# Approximate values from a learned model for known or invented materials (not simulated directly)

ML-r²SCAN with HSE06 band edges predicts that a Bi monovacancy (V_Bi) in ZrBi2CaS6 [C2/c, no. 15] (remark: further charges may be stable) has a (0/-1) defect level above the top of the valence band of 0.73 eV.
ML-r²SCAN+rVV10 with HSE06 band edges predicts that an Al atom occupying a Mg lattice site (Al_Mg) in Zn2HgMgSe4 [I-42m, no. 121] (remark: further charges may be stable) has a (+1/0) defect level above the top of the valence band of 1.95 eV.
ML-HSE06 hybrid DFT predicts that LiGe2B (0 0 1) [P42/nmc, no. 137] (from the bulk band edges) has a VBM depth below vacuum of 4.20 eV.
ML-r²SCAN+rVV10 on a learned potential's paths predicts that Te migration by the interstitial mechanism in Sb6As2Te3 [R-3m] (path: the easiest) has an activation barrier for hopping of 0.45 eV.